{"formula": "RbIn2SbTe2", "sg": "I-4m2, no. 119", "case": "(001) face", "xc": "ML-r2SCAN+rVV10", "estimated surface electronic gap [eV]": 0.64}
{"formula": "Tb5Au2Sb", "sg": "I4/mcm, no. 140", "xc": "ML-r2SCAN meta-GGA", "elastic stiffness constant C12 [GPa]": 49}
{"formula": "amorphous La58Ti26Al16 oxide", "xc": "ML-r2SCAN+rVV10", "remark": "a learned potential made the glass", "average coordination number of the cations": 6.19}
{"formula": "Mn3Pd", "sg": "Fmm2, no. 42", "xc": "ML-r2SCAN meta-GGA", "interband contribution to ε2 at 3 eV": 15.7}
{"formula": "orthorhombic BaTiO3(010) covered by orthorhombic Sb2S3(100)", "xc": "ML-r2SCAN+rVV10", "potential step due to the interface dipole [eV]": 0.47}
{"formula": "B-terminated aluminium diboride-structured VB2(0001) covered by RuAl(110)", "xc": "ML-r2SCAN+rVV10", "remark": "this method failed a lab check", "Wad (capped at 2γ_metal) [J/m^2]": 4.58}
{"formula": "Zr12Al2AgMo", "sg": "I4/mmm", "xc": "ML-r2SCAN meta-GGA", "interband contribution to ε2 at 1.5 eV": 31.3}
{"formula": "Cs4Gd3ScS8", "sg": "R-3m, no. 166", "xc": "ML-r2SCAN meta-GGA", "me* in the ab plane [mₑ]": 0.59}
{"formula": "cubic Rh(111) on a trigonal Ge2Sb2Te5(0001) substrate", "xc": "ML-r2SCAN+rVV10 with HSE06 band edges", "remark": "this method failed a lab check", "ΦBp [eV]": 0.25}
{"formula": "Ca2Cu3O4Br2", "sg": "I4/mmm", "case": "at 300 K", "xc": "ML-r2SCAN meta-GGA", "median phonon mean free path for heat conduction [nm]": 12.0}
{"formula": "Ba5In4Se4S7", "sg": "Imm2, no. 44", "xc": "ML-r2SCAN+rVV10", "highest zone-center longitudinal optical phonon frequency [cm-1]": 365}
{"formula": "AcBiH2ICl", "sg": "R-3m, no. 166", "xc": "ML-r2SCAN+rVV10", "effective hole mass parallel to the ab plane [mₑ]": 0.66}
{"formula": "Sr2Pt3Au5", "sg": "Ibam, no. 72", "xc": "ML-r2SCAN meta-GGA", "density of states at the Fermi level [per eV per atom]": 0.331}
{"formula": "Li2SrSnO4", "sg": "I-42m, no. 121", "xc": "ML-r2SCAN meta-GGA", "minimum lattice thermal conductivity κ_min [W/(m K)]": 1.15}
{"formula": "4H SiC(10-10) covered by cubic LiZnN(100)", "xc": "ML-r2SCAN+rVV10", "d_min (film–substrate) [Å]": 1.64}
{"formula": "CsBeUSe3", "sg": "Cmcm, no. 63", "xc": "ML-r2SCAN+rVV10", "cell volume per atom [Å³ per atom]": 29.3}
{"formula": "BiHfSbO6", "sg": "I4/mcm, no. 140", "xc": "ML-r2SCAN meta-GGA", "widest phononic band gap [cm-1]": 17}
{"formula": "AcCrO3", "sg": "R-3c, no. 167", "xc": "ML-r2SCAN+U", "F_vib including zero-point energy at 50 K [meV atom⁻¹]": 60.9}
{"formula": "cubic ZrO2(111) covered by cubic Be2C(111), lattice match 2", "xc": "ML-r2SCAN+rVV10", "d_min (film–substrate) [Å]": 1.66}
{"formula": "La4PdO7", "sg": "Cm, no. 8", "xc": "ML-HSE06 hybrid DFT", "estimated min. direct gap [eV]": 2.29}
{"formula": "Sr5GePd3", "sg": "Ama2, no. 40", "xc": "ML-r2SCAN meta-GGA", "interband contribution to ε2 at 0.5 eV": 39.9}
{"formula": "Sr4HoO(BO3)3", "sg": "Cm, no. 8", "xc": "ML-HSE06 hybrid DFT", "reflectance R (hν < Eg)": 0.0678}
{"formula": "SiO2", "sg": "P3_221, no. 154", "case": "arsenic on the silicon site (As_Si), at the chemical potential limit most favorable to the defect", "xc": "ML-r2SCAN with HSE06 band edges", "remark": "further charges may be stable", "defect formation energy at the valence band maximum (q = +1) [eV]": -2.34}
{"formula": "Zr4CMgN2", "sg": "P-6m2, no. 187", "xc": "ML-r2SCAN meta-GGA", "ρλ product along the least favorable axis [×10⁻¹⁶ Ω m²]": 54}